formula & symmetry & method & remark & result \\
\hline
RbCoRhS$_{3}$ & P1, triclinic & ML-r2SCAN+rVV10 & - & distance to the next valence band 0.12 eV \\
Mo$_{4}$Zn & Fmmm, orthorhombic & ML-DFT-r2SCAN & - & absorption of a small sphere in water (400 to 700 nm) 9.0 μm²/μm³ \\
La2Zn2O5 & Pnma & ML-DFT-r2SCAN & - & ionic permittivity 19 \\
Y$_{4}$SiTe$_{2}$Se & P2/m, monoclinic & ML-r2SCAN+rVV10 & - & states at Fermi level with spin-orbit coupling 0.37 per eV per atom \\
Zr$_{18}$Ti$_{8}$Fe$_{3}$Co$_{4}$Sn$_{6}$ & P3m1, trigonal & ML-DFT-r2SCAN & - & magnetisation 0.01 T \\
LaGa$_{3}$Br$_{12}$ & P3$_{1}$21, trigonal & ML-r2SCAN+rVV10 & - & cohesive energy 3.2 eV/atom \\
amorphous As42Sb43Te15 & - & ML-r2SCAN+rVV10 & a learned potential made the glass & mean coordination 3 \\
Sr$_{2}$BaMg$_{3}$Sn$_{4}$ & P$\bar{4}$m2, tetragonal & ML-DFT-r2SCAN & - & wavelength (dip in reflectance) 646 nm \\